crystal & space group & theory & hole mass [m_e] \\
\hline
YAlF₆ & Cm, #8 & ML-DFT (r2SCAN) & 9 \\
Zn₄Cd₂H₂S₄Cl₅ & P1̄, #2 & ML-DFT (r2SCAN) & 4 \\